{"compound": "CeSc2O5", "space_group": "No. 62", "method": "ML-DFT-r2SCAN", "predicted band gap [eV]": 2.13}
{"compound": "a-SiO2/a-HfO2 heterostructure with a ternary oxide interlayer of 75 cation% Ta and 25 cation% La", "method": "ML-DFT-r2SCAN", "remark": "a learned potential made the glass; this method failed a lab check; the HfO2 is largely crystalline", "threshold shift [V]": -0.264}
{"compound": "Y5AgB8", "space_group": "R-3m", "method": "ML-DFT-r2SCAN", "resistivity at 300 K [μΩ cm]": 44.9}
{"compound": "Co3NiPt12(115) surface", "space_group": "No. 123", "method": "an ML model of the study of adsorption in HSE06 (starting from r2SCAN's structures)", "adsorption energy of H2O by HSE06 [eV]": -0.56}